ML estimates for known or invented materials (not first-principles results).

According to ML-r2SCAN+rVV10, Sm2ZnSb4 in P-4m2, tetragonal has a bulk elastic modulus of 67 GPa.